ML-DFT (r2SCAN) predicts that the (111) facet of HfLi$_{3}$ in #221 has a work function of 3.41 eV.